CuInSeS (Cc) (at 300 K) was studied in ML-r2SCAN+rVV10, where its lattice thermal conductivity of a polycrystal with 100 nm grains equals 2.6 W/m·K.

Ac2Al3S7 (Cmc21) (at 300 K) was studied in ML-r2SCAN+rVV10, where its lattice thermal conductivity of a polycrystal with 100 nm grains equals 1.2 W/m·K.

Within ML-r2SCAN+rVV10, GaSbS4 (P2/m) (at 300 K) is found to have a lattice thermal conductivity of a polycrystal with 100 nm grains of 5 W/m·K.

Zr8Ni6S15 (P3) (at 300 K) was studied in ML-DFT (r2SCAN), where its lattice thermal conductivity of a polycrystal with 100 nm grains equals 2.3 W/m·K.